At the ML-DFT-r2SCAN level, glassy 67.8HfO2·23GeO2·9.3Al2O3 (remark: a learned potential made the glass) shows a low-frequency dielectric constant of 14.7.
At the ML-DFT-r2SCAN level, glassy Hf26Ge11As9S54 (remark: a learned potential made the glass) shows a low-frequency dielectric constant of 15.5.
According to ML-DFT-r2SCAN, glassy 37.9Ga2O3·31.7WO3·30.3GeO2 (remark: a learned potential made the glass) has a low-frequency dielectric constant of 9.0.
According to ML-DFT-r2SCAN, glassy 64.8SnO2·23.5ZnO·11.7Ga2O3 (remark: a learned potential made the glass) has a low-frequency dielectric constant of 14.1.
According to ML-DFT-r2SCAN, glassy 41.8P2O5·46.8TiO2·11.3SiO2 (remark: a learned potential made the glass) has a low-frequency dielectric constant of 9.3.
According to ML-DFT-r2SCAN, glassy 56.5SiO2·38.7MgO·4.7B2O3 (remark: a learned potential made the glass) has a low-frequency dielectric constant of 5.98.
At the ML-DFT-r2SCAN level, glassy 49.6Al2O3·27.4La2O3·23HfO2 (remark: a learned potential made the glass) shows a low-frequency dielectric constant of 15.2.
At the ML-DFT-r2SCAN level, glassy 72B2O3·28Ta2O5 (remark: a learned potential made the glass) shows a low-frequency dielectric constant of 7.44.
At the ML-DFT-r2SCAN level, amorphous Sc56Hf29P11Mg4 oxide (remark: a learned potential made the glass) shows a low-frequency dielectric constant of 17.0.
At the ML-DFT-r2SCAN level, glassy (SiO2)0.71(GeO2)0.29 (remark: a learned potential made the glass) shows a low-frequency dielectric constant of 4.25.
According to ML-DFT-r2SCAN, glassy Al9Sn8Ge45S38 (remark: a learned potential made the glass) has a low-frequency dielectric constant of 21.1.
At the ML-DFT-r2SCAN level, glassy Mg76N8O9H7 (mass density 2.040 g cm⁻³) (remark: a learned potential made the glass) shows a low-frequency dielectric constant of 12.2.
According to ML-DFT-r2SCAN, amorphous Ni oxynitride with 19% N (remark: a learned potential made the glass) has a low-frequency dielectric constant of 13.6.
At the ML-DFT-r2SCAN level, glassy 79.5SiO2·16.3Y2O3·4.2Al2O3 (remark: a learned potential made the glass) shows a low-frequency dielectric constant of 7.40.
According to ML-DFT-r2SCAN, glassy Ge20As12Te68 (remark: a learned potential made the glass) has a low-frequency dielectric constant of 25.4.
According to ML-DFT-r2SCAN, amorphous Bi40Zr37Nb12C11 oxide (remark: a learned potential made the glass) has a low-frequency dielectric constant of 23.6.